Within ML-r²SCAN shifted to the HSE06 gap, RbBi(SO4)2 in R-3 is found to have a refractive index for 589 nm light polarised normal to the c axis of 1.7.

Within ML-r²SCAN shifted to the HSE06 gap, NaNbN2 in I-42d is found to have a refractive index for 589 nm light polarised normal to the c axis of 2.6.

BiRh2AlS6 in R3 was studied in ML-r²SCAN shifted to the HSE06 gap, where its refractive index for 589 nm light polarised normal to the c axis equals 4.6.

Rb2PbSiCl6 in R3 was studied in ML-r²SCAN shifted to the HSE06 gap + spin-orbit coupling, where its refractive index for 589 nm light polarised normal to the c axis equals 2.1.

Within ML-r²SCAN shifted to the HSE06 gap, La3O3Se in R-3 is found to have a refractive index for 589 nm light polarised normal to the c axis of 2.1.

C12H18 in R-3 was studied in ML-r²SCAN+rVV10 shifted to the HSE06 gap, where its refractive index for 589 nm light polarised normal to the c axis equals 1.8.

aurous chloride (AuCl) in I4_1/amd was studied in ML-r²SCAN shifted to the HSE06 gap, where its refractive index for 589 nm light polarised normal to the c axis equals 2.5.

Within ML-r²SCAN+rVV10 shifted to the HSE06 gap, RuTeCl3 in P4_2/mnm is found to have a refractive index for 589 nm light polarised normal to the c axis of 3.2.

RbPa2O5F in P4/mmm was studied in ML-r²SCAN shifted to the HSE06 gap, where its refractive index for 589 nm light polarised normal to the c axis equals 1.9.

Within ML-r²SCAN+rVV10 shifted to the HSE06 gap, AgAlSnSe4 in I-4 is found to have a refractive index for 589 nm light polarised normal to the c axis of 3.0.

caesium hexafluorotantalate (CsTaF6) in R-3 was studied in ML-r²SCAN shifted to the HSE06 gap, where its refractive index for 589 nm light polarised normal to the c axis equals 1.5.

Ba3In2O5F2 in I4/mmm was studied in ML-r²SCAN shifted to the HSE06 gap, where its refractive index for 589 nm light polarised normal to the c axis equals 1.9.

HgSnSe in R3m was studied in ML-r²SCAN+rVV10 shifted to the HSE06 gap, where its refractive index for 589 nm light polarised normal to the c axis equals 4.0.

Within ML-r²SCAN+U shifted to the HSE06 gap, Ba4MgRe2O12 in R-3m is found to have a refractive index for 589 nm light polarised normal to the c axis of 2.3.

Ba2Ca2SbPO in I4mm was studied in ML-r²SCAN+rVV10 shifted to the HSE06 gap, where its refractive index for 589 nm light polarised normal to the c axis equals 3.0.

Within ML-r²SCAN shifted to the HSE06 gap, KLi2PS4 in I-42m is found to have a refractive index for 589 nm light polarised normal to the c axis of 2.1.